formula & space group & case & theory & remark & result \\
\hline
Br$_{6}$I$_{4}$La$_{10}$Si$_{5}$ & P$\bar{4}$ & - & ML-r2SCAN+rVV10 & - & predicted band gap 0.00 eV \\
Ge/Ge$_{0.03125}$Si$_{0.96875}$ heterojunction, coherently strained to (001)-oriented Si$_{0.5}$Ge$_{0.5}$ & - & - & ML-HSE06 + SOC & this method failed a lab check & electron barrier from the first layer into the second -0.65 eV \\
AsLiNb$_{3}$O$_{11}$YZr & C2/c & - & ML-HSE06 & - & predicted band gap 2.19 eV \\
a-Ge–Sb–Te–Se (12 at.% Ge, 10 at.% Sb, 10 at.% Te and 68 at.% Se) & - & - & ML-r2SCAN+rVV10 & a learned potential made the glass & density 4.64 g/cm³ \\
ordered CdTe$_{0.25}$Se$_{0.75}$ & R3m & nitrogen dopant on a selenium site & ML-r2SCAN+rVV10 with HSE06 band edges & further charges may be stable & transition level above valence band (0/-1) 0.06 eV \\
Cd$_{4}$OTe$_{3}$ & Pmn2$_{1}$ & tellurium on the cadmium site & ML-HSE06 & further charges may be stable & transition level above valence band (+1/0) 0.56 eV \\
Bi$_{16}$HfO$_{40}$Zr$_{7}$ & Cm & - & ML-r2SCAN & - & electronic permittivity 5.65 \\
Ru (ruthenium) & Fm$\bar{3}$m & isolated Pt impurity & ML-r2SCAN & - & heat of solution from its element 0.06 eV \\